These calculated values have been blurred a little, so none is exact.

The short answer is that the approximate HSE pair binding energy (energy released on pairing) for Fermi energy at the valence band edge for the As_Si-C_Si complex in alpha-quartz SiO2 (P3221) is -0.32 eV.
For the Re_Mo-Va_S complex in molybdenite (MoS2) (P63/mmc) (remark: the donor level of Re_Mo is probably too deep), the pair binding energy (energy released on pairing) for Re_Mo^+1 + Va_S^0 -> (Re_Mo–Va_S)^+1 at the approximate HSE level of theory is about -0.2 eV.
[approximate HSE] The pair binding energy (energy released on pairing) for Fermi energy at the valence band edge for the B_Si-O_C complex in 4H-SiC is 2.38 eV.
We report the approximate PBE0 pair binding energy (energy released on pairing) for N_O^-1 + H_i^-1 -> (N_O–H_i)^-2 for the N_O-H_i complex in hafnon (HfSiO4) (remark: N_O–H_i(-2) is lower with its parts further apart) as -0.19 eV.
If you need the pair binding energy (energy released on pairing) for Mg_Hf^0 + Mg_Hf^0 -> (Mg_Hf–Mg_Hf)^0 for the Mg_Hf-Mg_Hf complex in monoclinic HfO2 (P21/c) (remark: the host may rearrange around Mg_Hf–Mg_Hf(0)), approximate r²SCAN gives 0.60 eV.
In approximate HSE, the pair binding energy (energy released on pairing) for F_O^+1 + Mg_Si^0 -> (F_O–Mg_Si)^+1 associated with the F_O-Mg_Si complex in α-quartz SiO2 (P3221) (remark: the host may rearrange around F_O–Mg_Si(+1); the host may rearrange around Mg_Si(0)) is about 2.2 eV.
Using approximate r²SCAN, we find that the pair binding energy (energy released on pairing) for Va_Zn^-2 + Va_Zn^-1 -> (Va_Zn–Va_Zn)^-3 for the Va_Zn-Va_Zn complex in Se1 Zn1 (remark: v_Zn–v_Zn can rearrange into a lower defect) is -0.35 eV.
The predicted pair binding energy (energy released on pairing) for Ge_Si^0 + N_O^+1 -> (Ge_Si–N_O)^+1 for the Ge_Si-N_O complex in α-quartz SiO2, using approximate r²SCAN, is 0.33 eV.
Using approximate HSE, we find that the pair binding energy (energy released on pairing) for N_O^-1 + H_i^+1 -> (N_O–H_i)^0 for the N_O-H_i complex in theta-Al2O3 (C2/m) is about 1.80 eV.
